Al0.5Zr0.42Mg0.08O1.67 glass by ML-r²SCAN (remark: a learned potential made the glass) -> ε(0) 15
a-Hf₀.₈₃Lu₀.₁₁Nb₀.₀₆O₁.₉₇₅ by ML-r²SCAN (remark: a learned potential made the glass) -> ε(0) 19
Na0.28Zr0.29Al0.25La0.18O1.36 glass by ML-r²SCAN (remark: a learned potential made the glass) -> ε(0) 15
tantalum aluminum oxynitride glass (Al/(Ta+Al) = 0.43, N/(N+O) = 0.46) by ML-r²SCAN (remark: a learned potential made the glass) -> ε(0) 18
zinc indium oxynitride glass (In/(Zn+In) = 0.28, N/(N+O) = 0.31) by ML-r²SCAN (remark: a learned potential made the glass) -> ε(0) 15
amorphous P87Si13 oxide by ML-r²SCAN (remark: a learned potential made the glass) -> ε(0) 5.0
Zr0.57Pb0.28La0.15O1.65 glass by ML-r²SCAN (remark: a learned potential made the glass) -> ε(0) 24
B0.74P0.21Al0.05O1.71 glass by ML-r²SCAN (remark: a learned potential made the glass) -> ε(0) 3.9